| Formula | Symmetry | Case | Theory | Remark | Result |
|---|---|---|---|---|---|
| Co$_{2}$P$_{3}$O$_{10}$ | P$\bar{1}$ | - | ML-r2SCAN+U | - | shear modulus G 27 GPa |
| RbLa2NbO6 | P4/mbm | - | ML-r2SCAN | - | ε(0) 24 |
| MgScAlGeSb$_{4}$ | P$\bar{1}$ | - | ML-r2SCAN+rVV10 | - | predicted E$_{g}$ 0.1 eV |
| Zn(IO$_{3}$)$_{2}$ | Pa$\bar{3}$ | (100) surface | ML-r2SCAN | - | ionisation energy 7.2 eV |
| Mg$_{4}$Cu$_{3}$Ag | P4/mmm | (111) surface | ML-r2SCAN | - | specific surface energy 1.1 J m⁻² |
| amorphous (TiO$_{2}$)$_{0.837}$(Al$_{2}$O$_{3}$)$_{0.163}$ | - | - | ML-r2SCAN+rVV10 | a learned potential made the glass | E 135 GPa |
| MnGa$_{2}$SSe$_{3}$ | P1 | - | ML-r2SCAN+rVV10 | - | effective hole mass 1.6 mₑ |
| TaB$_{2}$/Si(001), with interfacial Ag | - | - | ML-r2SCAN with HSE06 band edges | this method failed a lab check | n-type Schottky barrier 0.4 eV |
| amorphous SiO2/HfO2 with an oxide layer of 75% Sm and 25% Pb | - | - | ML-r2SCAN | a learned potential made the glass; this method failed a lab check; the HfO2 is largely crystalline | V$_{th}$ shift -0.63 V |
| Mg4ZnS5 | Cmc21 | - | ML-r2SCAN, without spin-orbit coupling, over all directions | - | CBM effective mass 0.27 mₑ |
| Hf$_{4}$MnCu | P4/mmm | - | ML-r2SCAN | - | ω$_{p}$ 3.4 eV |
| amorphous Si63Li25B12 oxide | - | - | ML-r2SCAN with HSE06's shift | a learned potential made the glass; this method failed a lab check | predicted Tauc gap 7.2 eV |
| Ni$_{5}$GaZn$_{2}$ | Cmmm | - | ML-r2SCAN | - | ω$_{p}$ 4.1 eV |
| Zr4InSn2N9 | Fmm2 | - | ML-G0W0 with spin-orbit coupling | - | predicted E$_{g}$ 1.8 eV |
| LiH(100) [Fm$\bar{3}$m] on CrB$_{4}$(001) [Pnnm] | - | - | ML-r2SCAN+rVV10 | this method failed a lab check | ideal work of separation 1.6 J m⁻² |
| K$_{2}$MnP$_{2}$ | Ibam | - | ML-r2SCAN | - | formation energy per atom -0.5 eV/atom |
| LuRh$_{4}$Al$_{8}$ | I4/mmm | - | ML-r2SCAN | - | bulk modulus K 152 GPa |
| YGe$_{3}$ | P6$_{3}$/mmc | - | ML-r2SCAN | - | bulk modulus K 78 GPa |
| GaNb$_{4}$Te$_{6}$Se$_{2}$ | Imm2 | at T = 300 K | ML-r2SCAN+rVV10 | - | lattice thermal conductivity κ$_{l}$ in the absence of isotopic disorder 6 W/(m·K) |
| InSb15Br48 | Cm | (010) surface | ML-r2SCAN+rVV10 | - | specific surface energy 0.2 J m⁻² |
| Ca$_{3}$Pt$_{5}$ | P4/mmm | - | ML-PBEsol | - | electrical resistivity at 300 K 15 μΩ cm |
| BaZnIn2Ge | Imm2 | (130) surface | an ML model of the study of adsorption in HSE06+D4 (starting from r2SCAN+rVV10's structures) | - | adsorption energy E$_{ads}$ of CO calculated using HSE06 with the D4 dispersion correction -0.5 eV |
| C3H11N6O3PS2 | P-1 | - | ML-r2SCAN | - | bulk modulus K 15 GPa |
| Bi2Te3 | R-3 | - | ML-r2SCAN | - | r2SCAN-calculated ε$_{inf}$ 23 |